Machine-learning estimates, not calculations

zircon-type ZrSiO4 (space group I41/amd), Te–vacancy pair moving on the O sublattice, charge state +2 | ML-r2SCAN | migration barrier 3.16 eV
zircon-type HfSiO4 (space group I41/amd), N–vacancy pair moving on the O sublattice, charge state 0 | surrogate HSE06 | migration barrier 3.32 eV
fluorite-type NiSi2 (space group Fm-3m), Lu–vacancy pair moving on the Ni sublattice | estimated r2SCAN | migration barrier 3.34 eV
anatase TiO2 (space group I41/amd), P–vacancy pair moving on the O sublattice, charge state +1 | ML-predicted HSE06 | migration barrier 2.11 eV
zinc-blende AlAs (space group F-43m), interstitial Zn diffusion, charge state 0 | ML-estimated HSE06 | migration barrier 0.86 eV
bulk 2H-WS2 (space group P63/mmc), interstitial Sb diffusion, charge state -1 | ML-predicted r2SCAN | migration barrier 0.98 eV
monoclinic HfO2 (space group P21/c), interstitial Re diffusion, charge state 0 | estimated r2SCAN | migration barrier 2.72 eV
corundum Al2O3 (space group R-3c), interstitial Fe diffusion, charge state 0 | surrogate r2SCAN | migration barrier 2.04 eV
GeO2 (space group P42/mnm), Nb migration by the vacancy mechanism, rutile, on Ge's site, paired with a vacancy of Ge, charge -3 | ML-r2SCAN | migration barrier 3.18 eV
4H-SiC (space group P63mc), interstitial Co diffusion, charge state +2 | ML-r2SCAN | migration barrier 2.32 eV
wurtzite BeO (space group P63mc), interstitial Pt diffusion, charge state 0 | ML-estimated r2SCAN | migration barrier 1.01 eV
wurtzite AlN (space group P63mc), interstitial Si diffusion, charge state +2 | surrogate r2SCAN | migration barrier 1.34 eV
ZnSe (space group F-43m), I migration by the interstitial mechanism, zinc-blende, charge +1 | estimated r2SCAN | migration barrier 0.71 eV
orthorhombic YF3 (space group Pnma), interstitial Ge diffusion, charge state 0 | ML-predicted r2SCAN | migration barrier 0.62 eV
tetragonal ZrO2 (space group P42/nmc), interstitial Fe diffusion, charge state +2 | ML-estimated r2SCAN | migration barrier 1.9 eV